LaCo3P2 (space group Cmcm) | ML-DFT (r2SCAN) | predicted band gap: 0.0 eV
Mg2FeAlTi2(PO4)6 (space group R3), calculated at 300 K | ML-r²SCAN+U | isotopically pure lattice thermal conductivity: 3 W/(m K)
Rh2P/ZnSe(001) | ML-DFT (r2SCAN) | interface energy: 1.3 J/m²
Ti3Al12CrFe3Co2 (space group P3m1) | ML-DFT (r2SCAN) | resistivity at 300 K: 79 μΩ cm